Machine-learning estimates, not calculations

Task: estimate the surrogate HSE06 hybrid DFT result for B on Si's site next to Ga on C's site in 4H-SiC [P63mc] (remark: shallow levels aren't counted).
Answer: transition level above valence band (+2/+1) 0.06 eV

Q: What does estimated HSE06 hybrid DFT give for Na at an interstitial site neighboring P substituting for Hf (Naᵢ–P_Hf) in monoclinic hafnium(IV) oxide (remark: shallow levels aren't counted)?
A: The transition level above valence band (+2/0) is 3.82 eV.